A fitted model's guesses for materials that may not exist.

Co₃₂Cu₅₄Fe₁₄ metallic glass by ML-r²SCAN (remark: a learned potential made the glass) -> volumetric mass density 8.72 g/cm³